Predictions of a model fitted to DFT for real and hypothetical materials (not simulated directly)

Calculations on Sc<sub>3</sub>Ta<sub>5</sub>P<sub>8</sub> (R-3m, No. 166) with ML-r²SCAN yield an intensity reflection coefficient at 450 nm of 41.5 %.
With ML-r2SCAN+rVV10, we obtain for Nb4Te3Os2Se7 (R-3m) a v<sub>t</sub> of 2.05 km/s.
With ML-r²SCAN, we obtain for CrU<sub>2</sub>TeO<sub>12</sub> (P1, No. 1) an elastic modulus c<sub>33</sub> of 94 GPa.
Calculations on Zr<sub>4</sub>Ni<sub>2</sub>O<sub>6</sub>F<sub>9</sub> (P2<sub>1</sub>, No. 4) with ML-r2SCAN+U and HSE06 yield a wavenumber of the most intense infrared band of 487 1/cm.
Calculations on Ti<sub>3</sub>VSb<sub>2</sub>(PO<sub>4</sub>)<sub>6</sub> (R3, No. 146) with ML-r2SCAN+U yield a separation of the two highest valence bands in the VBM spin channel of 0.013 eV.
With ML-r²SCAN, we obtain for Th2Al3Si (P6/mmm) a density of states at the Fermi energy of 0.352 per eV per atom.
With ML-r²SCAN, we obtain for TiCu<sub>4</sub>As (C2/m, No. 12) a product of resistivity and electron mean free path along the most favourable axis of 11.7 ×10⁻¹⁶ Ω m².
With ML-r²SCAN, we obtain for Lu<sub>3</sub>SmO<sub>6</sub> (R-3, No. 148) (T = 300 K) a lattice thermal diffusivity (D<sub>lat</sub>) of 4.4 mm²/s.
With ML-r2SCAN with HSE06's shift, we obtain for amorphous Sn61In28Ge11 oxide (remark: a learned potential made the glass; this method failed a lab check) a refractive index (633 nm) of 2.066.
With ML-r2SCAN+U, we obtain for Mn5CrFeSb3O18 (P-1) a density-of-states mass m<sub>d</sub>* for holes of 3.79 mₑ.
Calculations on KNO(As<sub>2</sub>O<sub>7</sub>) (P2<sub>1</sub>/c, No. 14) with ML-r2SCAN+U yield a bulk modulus of 21 GPa.
With ML-r²SCAN, we obtain for ZrIrAs (F-43m, No. 216) a (e<sub>31</sub>,f²/ε)_max of 0.44 GPa.
With ML-r2SCAN+rVV10 and r2SCAN, we obtain for Ag<sub>2</sub>HgSiTe<sub>4</sub> (I-4, No. 82) an electron polaron coupling constant α of 0.156.
With ML-r2SCAN+rVV10, we obtain for K<sub>2</sub>Pd<sub>2</sub>Ag (R-3m, No. 166) a volume per atom of 29.0 A^3/atom.
Calculations on ZnCr<sub>2</sub>Ga<sub>4</sub> (I4/mmm, No. 139) with ML-r²SCAN yield a minimum plasma frequency of 2.26 eV.
With ML-r²SCAN, we obtain for Y<sub>3</sub>P<sub>2</sub>Te (I4/mmm, No. 139) a Young's modulus E of 131 GPa.
With ML-r²SCAN, we obtain for Ge<sub>5</sub>MgRh<sub>4</sub> (P4/mmm, No. 123) an imaginary part of the interband dielectric function at 3 eV of 15.8.
Calculations on Sr6MgZr3Zn5Ni2Ir (C2) with ML-r²SCAN yield a ρλ of 30.4 ×10⁻¹⁶ Ω m².
Calculations on RbLiB2Cl8 (R-3) with ML-r2SCAN+rVV10 shifted to the HSE06 gap yield a static electronic birefringence of 0.0052.
Calculations on CoAl (110) [Pm-3m] covered by Ta<sub>5</sub>Si<sub>3</sub> (101) [I4/mcm] with ML-r2SCAN+rVV10 yield a shortest film–substrate distance of 2.26 angstrom.
With ML-r2SCAN+rVV10, we obtain for V(110) on PtCoO2(11−20) (delafossite structure) an interface spacing of 1.50 angstrom.
Calculations on Cd2Pb(CN)6 (P-31m) with ML-r²SCAN yield a conduction-band polaron mass of 1.64 mₑ.
Calculations on K<sub>6</sub>Ca<sub>3</sub>Te<sub>2</sub>Se<sub>4</sub>O<sub>24</sub> (R-3m, No. 166) with ML-r²SCAN yield an electron effective mass along the c axis of 0.73 mₑ.